Output of a DFT surrogate for known or invented materials (not simulated directly)

Ni3Sr on amorphous SiO2 was studied in ML-r2SCAN (remark: a learned potential made the glass), where its unrelaxed W_sep equals 1.71 J/m². Au3Pd on amorphous HfO2 was studied in ML-r2SCAN (remark: a learned potential made the glass), where its unrelaxed W_sep equals 0.68 J/m². largely disordered Zr3Rh on top of a-ZrO2 was studied in ML-r2SCAN (remark: a learned potential made the glass), where its unrelaxed W_sep equals 4.33 J/m². crystalline Mo3VC4 on top of a-HfO2 was studied in ML-r2SCAN (remark: a learned potential made the glass), where its unrelaxed W_sep equals 1.27 J/m². Pb3Au on top of a-SiO2 was studied in ML-r2SCAN (remark: a learned potential made the glass), where its unrelaxed W_sep equals 0.06 J/m². Within ML-r2SCAN, crystalline W3Zn on top of a-HfO2 (remark: a learned potential made the glass) is found to have an unrelaxed W_sep of 2.78 J/m². SbZr on amorphous HfO2 with 7 O/nm² between them was studied in ML-r2SCAN (remark: a learned potential made the glass), where its unrelaxed W_sep equals 3.39 J/m². Bi3Ru on amorphous Al2O3 was studied in ML-r2SCAN (remark: a learned potential made the glass), where its unrelaxed W_sep equals 0.15 J/m². Within ML-r2SCAN, crystalline Bi3MoN4 on top of a-ZrO2 (remark: a learned potential made the glass) is found to have an unrelaxed W_sep of 1.14 J/m². largely disordered HfRu on top of a-Al2O3, with 4.5 interfacial O atoms per nm² was studied in ML-r2SCAN (remark: a learned potential made the glass), where its unrelaxed W_sep equals 3.53 J/m². Within ML-r2SCAN, Mo3Ti on amorphous HfO2 with 7 O/nm² between them (remark: a learned potential made the glass) is found to have an unrelaxed W_sep of 3.22 J/m². Within ML-r2SCAN, crystalline Zr3Zn on top of a-HfSiO4, with 2 interfacial O atoms per nm² (remark: a learned potential made the glass) is found to have an unrelaxed W_sep of 2.60 J/m². Mo3Sn on top of a-HfO2 was studied in ML-r2SCAN (remark: a learned potential made the glass), where its unrelaxed W_sep equals 0.97 J/m². crystalline MoAlC2 on amorphous ZrO2 was studied in ML-r2SCAN (remark: a learned potential made the glass), where its unrelaxed W_sep equals 2.75 J/m². GaZr on amorphous Al2O3 was studied in ML-r2SCAN (remark: a learned potential made the glass), where its unrelaxed W_sep equals 1.70 J/m². crystalline NbPd on top of a-HfO2, with 2 interfacial O atoms per nm² was studied in ML-r2SCAN (remark: a learned potential made the glass), where its unrelaxed W_sep equals 3.18 J/m². Within ML-r2SCAN, Co3Rh on top of a-HfSiO4 (remark: a learned potential made the glass) is found to have an unrelaxed W_sep of 1.12 J/m². AlCr on amorphous ZrO2 with 2 O/nm² between them was studied in ML-r2SCAN (remark: a learned potential made the glass), where its unrelaxed W_sep equals 2.78 J/m². BaGa on top of a-Al2O3 was studied in ML-r2SCAN (remark: a learned potential made the glass), where its unrelaxed W_sep equals 1.90 J/m². Within ML-r2SCAN, Al3La on amorphous ZrO2 with 4.5 O/nm² between them (remark: a learned potential made the glass) is found to have an unrelaxed W_sep of 3.02 J/m². LaTl on top of a-HfO2, with 2 interfacial O atoms per nm² was studied in ML-r2SCAN (remark: a learned potential made the glass), where its unrelaxed W_sep equals 3.10 J/m². Within ML-r2SCAN, crystalline Hf3WC4 on top of a-ZrO2, with 7 interfacial O atoms per nm² (remark: a learned potential made the glass) is found to have an unrelaxed W_sep of 3.24 J/m². Within ML-r2SCAN, Ca3V on top of a-HfSiO4 (remark: a learned potential made the glass) is found to have an unrelaxed W_sep of 2.84 J/m². Within ML-r2SCAN, Nb3Ru on top of a-HfSiO4 (remark: a learned potential made the glass) is found to have an unrelaxed W_sep of 2.01 J/m². Within ML-r2SCAN, crystalline W3Pt on top of a-Al2O3 (remark: a learned potential made the glass) is found to have an unrelaxed W_sep of 2.54 J/m². Within ML-r2SCAN, crystalline Ta3TlC4 on top of a-ZrO2 (remark: a learned potential made the glass) is found to have an unrelaxed W_sep of 1.47 J/m². Within ML-r2SCAN, crystalline Rh3Nb on amorphous Al2O3 (remark: a learned potential made the glass) is found to have an unrelaxed W_sep of 2.37 J/m². TiTl on top of a-ZrO2, with 2 interfacial O atoms per nm² was studied in ML-r2SCAN (remark: a learned potential made the glass), where its unrelaxed W_sep equals 2.75 J/m². crystalline TcC on top of a-ZrO2, with 2 interfacial O atoms per nm² was studied in ML-r2SCAN (remark: a learned potential made the glass), where its unrelaxed W_sep equals 2.87 J/m². Within ML-r2SCAN, crystalline Cr on top of a-HfSiO4 (remark: a learned potential made the glass) is found to have an unrelaxed W_sep of 2.23 J/m². Within ML-r2SCAN, Co3Ag on top of a-HfSiO4 (remark: a learned potential made the glass) is found to have an unrelaxed W_sep of 0.51 J/m². Within ML-r2SCAN, InTi on top of a-Al2O3 (remark: a learned potential made the glass) is found to have an unrelaxed W_sep of 0.99 J/m².